Formula	Space group	Case	Theory	Remark	Result
amorphous Ni0.57Si0.43	-	-	ML-r²SCAN	a learned potential made the glass	formation energy -0.39 eV/atom
Co2Sb2O7	P21/c	-	ML-r2SCAN+U and HSE06	-	electronic contribution to the dielectric constant 4.03
Li2Ho2Cu15	R-3m, rhombohedral	-	ML-r2SCAN+rVV10	-	shear modulus 44.3 GPa
Bi3Cd5O12	P-62m	neutral O vacancy, O-rich	ML-r²SCAN	-	defect formation enthalpy ΔH_f 0.55 eV
SrMg3Al2Ag2O8	P-1, triclinic	-	ML-r²SCAN	-	electron effective mass 0.50 mₑ
ZnBe3Te4	P-43m, cubic	(310) facet	ML-r2SCAN+rVV10	-	E_surf 0.71 J m⁻²
Fr2GeF6	I41/a	-	ML-r²SCAN	without LO-TO splitting	highest-frequency Γ mode without LO–TO splitting 611 cm⁻¹
Bi2Al4Se9	P-3c1, trigonal	-	ML-HSE06	-	electronic contribution to the dielectric constant 9.5
cubic RbCl(100) on top of orthorhombic SrN6(001)	-	-	ML-r2SCAN+rVV10	this method failed a lab check	work of separation (WoS) 0.28 J m⁻²
Y3In12Fe2Ni5	Cmcm, orthorhombic	-	ML-r²SCAN	-	ħω_p 2.30 eV
amorphous Ti0.47Lu0.45B0.08O1.73	-	-	ML-r2SCAN with HSE06's shift	a learned potential made the glass; this method failed a lab check	predicted optical band gap (Tauc) 4.29 eV
amorphous Pt72B28 oxynitride with 27% N	-	-	ML-r2SCAN with HSE06's shift	a learned potential made the glass; this method failed a lab check	predicted optical band gap (Tauc) 3.06 eV
Cs2PdBrCl3	Amm2	-	ML-r2SCAN+rVV10	without LO-TO splitting	highest-frequency Γ mode without LO–TO splitting 323 cm⁻¹
Cu2Mg2O3	Pmn21, orthorhombic	-	ML-r²SCAN	-	predicted electronic band gap 0.14 eV
Ca2OBr2	Pnma, orthorhombic	(100) facet, from the bulk band edges	ML-r²SCAN	-	ionisation energy 6.27 eV
ThAuZn2	F-43m, cubic	-	ML-r²SCAN	-	ħω_p 4.08 eV
amorphous As0.42Ge0.31Te0.27	-	-	ML-r2SCAN+rVV10	a learned potential made the glass	modulus of elasticity in tension 31.6 GPa
TlCrTeSn	P21/c, monoclinic	-	ML-HSE06	-	predicted electronic band gap 0.05 eV
H solute in Ag at 550 K	-	-	ML-r²SCAN	-	grain boundary segregation free energy 0.00 eV
AlGeP	P63mc, hexagonal	(0001) facet	ML-r2SCAN+rVV10	-	ionisation energy 4.94 eV
CaAl2Zn4	I4/mmm, tetragonal	neutral Zn vacancy (V_{Zn}), Zn-rich chemical potentials	ML-r²SCAN	-	defect formation enthalpy ΔH_f 0.35 eV
tetragonal Cu2CdSnS4(001) on cubic CaTe(100)	-	-	ML-r2SCAN+rVV10 with HSE06 band edges	-	valence-band offset (film minus the substrate) -0.49 eV
ZrNb5O5	C2/m, monoclinic	(010) facet	ML-PBEsol	-	work function Φ 3.34 eV
PrSc3(BO3)4	C2/c, monoclinic	(20-1) facet, from the bulk band edges	ML-r²SCAN	4f levels left out	ionisation energy 7.27 eV
MgIn2VF6	Fm-3m	-	ML-r2SCAN+U	-	electron effective mass 0.46 mₑ
Fr3K(PbO3)2	P-3m1	-	ML-r²SCAN	-	effective mass of holes 4.7 mₑ
SrPtSb	I41md, tetragonal	-	ML-r2SCAN+rVV10	-	shear modulus 29.9 GPa
CuRu2Pb3	Pmma, orthorhombic	(010) facet	ML-RPBE	-	DFT-RPBE CH3 adsorption energy 1.07 eV
Ba2Cu(AsO4)2	P-1, triclinic	-	ML-HSE06	-	predicted electronic band gap 4.26 eV
VH2 on Ge(110)	-	-	ML-r²SCAN	-	interface energy 1.19 J m⁻²
Sc2Ni2Si	C2/c, monoclinic	-	ML-r²SCAN	-	ħω_p 2.76 eV
hexagonal Ru(10-10)/monoclinic ScNbO4(110) interface	-	-	ML-r2SCAN+rVV10 with HSE06 band edges	this method failed a lab check	n-type Schottky barrier height 1.41 eV